Surrogate-model predictions

compound, space group, system, theory, result
C, Fd-3m, "Zn_i(+2), diamond-cubic", ML-estimated r2SCAN, migration enthalpy 1.51 eV
wurtzite BeO, -, Sb in interstitial configuration in charge state -1, ML-r2SCAN, migration enthalpy 1.59 eV
SnO2, -, "Pd_int^+4, rutile", ML-predicted r2SCAN, kinetic barrier to long-range diffusion 1.67 eV
monoclinic HfO2, -, -1 state of vacancy-mediated N_O (V_O partner), surrogate r2SCAN, migration barrier 3.01 eV
YOF, R-3m, "+3 state of P atom at an interstitial site, rhombohedral", ML-predicted r2SCAN, migration barrier 1.56 eV
La2O3, P-3m1, "Cl_O + V_O complex in charge state +3, hexagonal", ML-r2SCAN, migration barrier 1.36 eV
Si2N2O, -, "interstitial Ga [+3], orthorhombic", ML-estimated HSE06, kinetic barrier to long-range diffusion 0.77 eV
HfZrO4, Pc, "interstitial Fe with charge +2, ordered ferroelectric", ML-predicted r2SCAN, migration barrier 2.59 eV
3C-SiC, -, Mn atom at an interstitial site [+3], ML-predicted r2SCAN, long-range migration barrier 3.23 eV
cuprite Cu2O, -, Br interstitial [+1], ML-estimated HSE06, migration barrier 0.77 eV
rhombohedral LiTaO3, -, +3 state of interstitial Co, ML-HSE06, long-range migration barrier 2.51 eV
In2O3, Ia-3, "chromium migration by the interstitial mechanism, bixbyite, charge +1", surrogate r2SCAN, long-range migration barrier 0.79 eV